Calculated results with some random noise added

We ran approximate r2SCAN on diffusing B interstitials in the +3 charge state in TiO2 (rutile) and found that its kinetic barrier to long-range diffusion (along [0 0 1]) is 1.39 eV.

We ran approximate r2SCAN on interstitial H in the +1 charge state in rhombohedral YOF and found that its energy barrier for diffusion (excluding formation) (within the (0 0 1) plane) is 0.32 eV.

When interstitial Hf atoms in the +2 charge state in InP (F-43m) (zinc-blende) is calculated with approximate HSE06, the rate-limiting migration barrier (in all three dimensions) is 0.88 eV.

When vacancy-mediated Zr diffusion in BAs (F-43m) (zinc-blende, on B's site, paired with a vacancy of B, charge -2) is calculated with approximate r2SCAN, the rate-limiting migration barrier (in all three dimensions) is 2.34 eV.

We ran approximate r2SCAN on Y migration by the vacancy mechanism in Ga2O3 (C2/m) (β-phase, on Ga's site, paired with a vacancy of Ga, charge -3) (remark: r2SCAN's barrier changed by +0.34 eV from the smaller supercell to the larger, so it may not be converged in the cell's size; In r2SCAN a form with the empty site further from the guest, or the host further rearranged, lies up to 0.2 eV below the lowest compact form) and found that its activation energy for migration (along [0 1 0]) is 1.96 eV.

We ran approximate r2SCAN meta-GGA on vanadium migration by the interstitial mechanism in BN (P63/mmc) (hexagonal, charge +2, unpaired electrons: 3) and found that its energy barrier for migration within the (0 0 1) plane is 1.45 eV.

When Pd migration by the interstitial mechanism in Al2O3 (R-3c) (corundum, charge 0) is calculated with approximate r2SCAN, the diffusion barrier (within the (0 0 1) plane) is 1.44 eV.

We ran approximate r2SCAN on P_int in charge state -1 in CaF2 (fluorite-type) and found that its migration enthalpy (within the (1 1 1) plane) is 0.51 eV.

When interstitial Hf atoms [0] in SiGe (F-43m) (ordered zinc-blende, unpaired electrons: 2) is calculated with approximate r2SCAN (remark: If the spin changes on the way, to 0 unpaired electrons, the barrier in HSE06 could be as low as 1.75 eV), the hopping barrier for long-range diffusion (in all three dimensions) is 1.76 eV.

When Zr hopping via vacancies in CoSi2 (Fm-3m) (fluorite-type, on Co's site, paired with a vacancy of Co) is calculated with approximate r2SCAN, the migration barrier (in all three dimensions) is 2.43 eV.

When Br interstitial in the -1 charge state in InGaZnO4 (P2/m) (ordered crystalline) is calculated with approximate r2SCAN (remark: r2SCAN's barrier changed by -0.40 eV from the smaller supercell to the larger, so it may not be converged in the cell's size; In r2SCAN another form that isn't compact lies up to 0.2 eV below the one that the barrier counts from), the migration barrier (along [0 1 0]) is 1.31 eV.

When the Nb_Zr–V_Zr complex in ZrN (Fm-3m) (rock-salt) is calculated with approximate r2SCAN, the long-range migration barrier (in all three dimensions) is 4.65 eV.

When the Ru_W-V_W pair in W (Im-3m) (bcc) is calculated with approximate r2SCAN, the activation energy for migration (in all three dimensions) is 2.29 eV.

We ran approximate r2SCAN on Ta in interstitial configuration carrying total charge +2 in ZnS (F-43m) (zinc-blende, unpaired electrons: 3) (remark: If the spin changes on the way, to 1 unpaired electrons, the barrier in r2SCAN could be as low as 1.21 eV; If the spin changes on the way, to 1 unpaired electrons, the barrier in HSE06 could be as low as 1.48 eV) and found that its diffusion barrier (in all three dimensions) is 1.73 eV.

When Co migration by the interstitial mechanism in HfO2 (Pca21) (polar orthorhombic, charge 0, unpaired electrons: 1) is calculated with approximate r2SCAN, the migration barrier (along [0 0 1]) is 1.82 eV.

We ran approximate r2SCAN on the Al_Zr–V_Zr complex, q = -5 in ZrO2 (P21/c) (monoclinic) (remark: The guest and the vacancy have formal charges of one sign, so they may repel, and be kept together only by the definition) and found that its migration barrier (along [0 0 1]) is 1.91 eV.

We ran approximate r2SCAN on the +1 state of interstitially diffusing Co in Si2N2O (orthorhombic, unpaired electrons: 2) and found that its hopping barrier for long-range diffusion (along [0 0 1]) is 0.53 eV.

When migration of interstitial Ca in MgO (Fm-3m) (rock-salt, charge +2) is calculated with approximate r2SCAN (remark: r2SCAN's barrier changed by -0.37 eV from the smaller supercell to the larger, so it may not be converged in the cell's size; In r2SCAN a form with the displaced host atom further from the guest, or the host further rearranged, lies up to 0.2 eV below the lowest compact form), the migration enthalpy (in all three dimensions) is 2.21 eV.

When interstitially diffusing In [+1] in silicon is calculated with approximate HSE06, the energy barrier for diffusion (excluding formation) (in all three dimensions) is 1.61 eV.

We ran approximate HSE06 on As_int with charge 0 in WSe2 (bulk 2H, unpaired electrons: 1) and found that its long-range migration barrier (within the (0 0 1) plane) is 0.9 eV.

We ran approximate r2SCAN on the Cl interstitial carrying total charge +1 in ZnTe (zinc-blende) (remark: The final single points moved r2SCAN's barrier by -0.15 eV, so it depends on the k-points, or on which electronic state a run finds) and found that its migration energy (in all three dimensions) is 0.85 eV.

We ran approximate r2SCAN on La migration by the interstitial mechanism in AlAs (F-43m) (zinc-blende, charge +3) (remark: In r2SCAN a form with the displaced host atom further from the guest, or the host further rearranged, lies up to 0.2 eV below the lowest compact form) and found that its migration energy (in all three dimensions) is 0.81 eV.

When diffusing Pd interstitials with charge +1 in SiO2 (α-quartz, unpaired electrons: 1) is calculated with approximate r2SCAN, the activation energy for migration (along [0 0 1]) is 0.65 eV.

We ran approximate HSE06 on Cu_i, q = +1 in bulk 2H-MoS2 and found that its migration barrier (within the (0 0 1) plane) is 0.21 eV.